ZrAgSr$_{2}$O$_{6}$ [Fm$\bar{3}$m] by ML-r2SCAN+U → compression modulus 144 GPa